Estimated by a model fitted to DFT

We ran ML-HSE06 on the V_Al–Mn_Al pair in wurtzite AlN in P63mc and found that its binding energy of the complex (neutral defects, positive if bound) is 0.72 eV.
When the V_O–La_Zn pair in wurtzite ZnO is calculated with ML-predicted HSE06, the binding energy of the complex (La_Zn (q = +1) + V_O (q = 0) -> (La_Zn-V_O) (q = +1), positive if bound) is 0.29 eV.
We ran estimated HSE06 on vanadium in an interstitial position neighboring beryllium replacing tin in tetragonal SnO and found that its binding energy of the complex (neutral defects, positive if bound) is 2.44 eV.
We ran estimated HSE06 on the Be_i–Te_O pair in m-HfO2 and found that its binding energy of the complex (Fermi level at the host's own trapped hole's level, positive if bound) is -2.54 eV.
When Si on Ga's site next to interstitial F in zinc-blende GaAs in F-43m is calculated with ML-HSE06, the binding energy of the complex (Si_Ga (q = +1) + F_i (q = -1) -> (Si_Ga-F_i) (q = 0), positive if bound) is 0.49 eV.
We ran estimated HSE06 on Ca on Y's site next to interstitial Na in cubic Y2O3 in Ia-3 and found that its binding energy of the complex (Ca_Y (q = 0) + Na_i (q = +1) -> (Ca_Y-Na_i) (q = +1), positive if bound) is 0.25 eV.
We ran ML-predicted HSE06 on the Ti_Zr–As_O pair in monoclinic ZrO2 and found that its binding energy of the complex (As_O (q = -1) + Ti_Zr (q = 0) -> (As_O-Ti_Zr) (q = -1), positive if bound) is 0.7 eV.
We ran ML-estimated HSE06 on the Zn_C–Br_C pair in 3C-SiC in F-43m and found that its binding energy of the complex (Br_C (q = +3) + Zn_C (q = 0) -> (Br_C-Zn_C) (q = +3), positive if bound) is 0.67 eV.
We ran estimated HSE06 on the N_i–S_Ge pair in alpha-Ge and found that its binding energy of the complex (Fermi energy at the conduction band edge, positive if bound) is 1.22 eV.
We ran ML-HSE06 on the Mn_i–Mn_Ga pair in wurtzite GaN and found that its binding energy of the complex (Mn_Ga (q = -1) + Mn_i (q = +1) -> (Mn_Ga-Mn_i) (q = 0), positive if bound) is 1.52 eV.
We ran surrogate HSE06 on the V_Si–Te_O pair in low quartz (SiO2) and found that its binding energy of the complex (Te_O (q = +1) + V_Si (q = 0) -> (Te_O-V_Si) (q = +1), positive if bound) is 8.97 eV.
When the La_Si–B_Si pair in β-Si3N4 is calculated with ML-predicted HSE06, the binding energy of the complex (B_Si (q = -1) + La_Si (q = 0) -> (B_Si-La_Si) (q = -1), positive if bound) is 1.11 eV.
We ran surrogate HSE06 on the Ti_La–Sn_La pair in hexagonal La2O3 in P-3m1 and found that its binding energy of the complex (Sn_La (q = -1) + Ti_La (q = -1) -> (Sn_La-Ti_La) (q = -2), positive if bound) is 0.19 eV.
We ran estimated HSE06 on the Re_Ga–N_As pair in CuAu-I ordered InGaAs2 (chemically ordered alloy) and found that its binding energy of the complex (N_As (q = 0) + Re_Ga (q = 0) -> (N_As-Re_Ga) (q = 0), positive if bound) is 0.3 eV.
When the Re_Si–Al_Si pair in Si-I is calculated with estimated HSE06, the binding energy of the complex (Al_Si (q = -1) + Re_Si (q = +1) -> (Al_Si-Re_Si) (q = 0), positive if bound) is 0.84 eV.
When the W_Ga–Mg_Ga pair in monoclinic Ga2O3 is calculated with ML-estimated HSE06, the binding energy of the complex (Mg_Ga (q = -1) + W_Ga (q = +3) -> (Mg_Ga-W_Ga) (q = +2), positive if bound) is 1.27 eV.
When the La_Mg–C_O pair in MgO in Fm-3m is calculated with ML-HSE06, the binding energy of the complex (C_O (q = -2) + La_Mg (q = +1) -> (C_O-La_Mg) (q = -1), positive if bound) is 1.42 eV.
We ran surrogate HSE06 on Na on Sn's site next to Sc on Sn's site in rutile SnO2 in P42/mnm and found that its binding energy of the complex (neutral defects, positive if bound) is 1.53 eV.
We ran ML-estimated HSE06 on the F_i–Fe_Al pair in alpha-Al2O3 and found that its binding energy of the complex (Fe_Al (q = 0) + F_i (q = -1) -> (Fe_Al-F_i) (q = -1), positive if bound) is 0.4 eV.
When the Cl_i–Zr_Ti pair in anatase TiO2 is calculated with ML-HSE06, the binding energy of the complex (Fermi energy at the conduction band edge, positive if bound) is 0.15 eV.
We ran surrogate HSE06 on the H_i–Cl_i pair in bixbyite In2O3 in Ia-3 and found that its binding energy of the complex (neutral defects, positive if bound) is -0.1 eV.
When Ca on Ge's site next to In on Ge's site in rutile GeO2 in P42/mnm is calculated with surrogate HSE06, the binding energy of the complex (Fermi energy at the valence band edge, positive if bound) is 0.76 eV.
When Cu on Ga's site next to Li on Ga's site in zinc-blende GaP in F-43m is calculated with ML-HSE06, the binding energy of the complex (neutral defects, positive if bound) is 0.65 eV.
When Na on Si's site next to Ti on Zr's site in ZrSiO4 in I41/amd is calculated with ML-estimated HSE06, the binding energy of the complex (Na_Si (q = +2) + Ti_Zr (q = 0) -> (Na_Si-Ti_Zr) (q = +2), positive if bound) is 0.83 eV.